Approximate values from a learned model for known or invented materials.

ML-RPBE run on Ag5PbAs (P4/mmm), (112) surface finished: OH adsorption energy using the revised PBE functional of Hammer, Hansen and Nørskov = 0.54 eV
ML-DFT-r2SCAN run on Ca3YbS4 (Pmmm), Ca and Yb on each other's sites, charge: 0 finished: antisite pair formation energy (nearby sites) = -0.02 eV